# Predictions of a model fitted to DFT for possibly hypothetical materials (not calculations)

Q: What does ML-r2SCAN+rVV10 give for Bi2TeS2 [P3m1]?
A: The estimated energy gap is 1.04 eV.

Task: estimate the ML-DFT (r2SCAN) result for TlCrSeF2 [P4/mmm].
Answer: estimated energy gap 0.00 eV